# Machine-learning estimates for known or invented materials (not simulated directly)

amorphous Ta36Ag33Bi31 oxide / ML-r2SCAN+rVV10 (remark: a learned potential made the glass) / material density: 8.5 g cm⁻³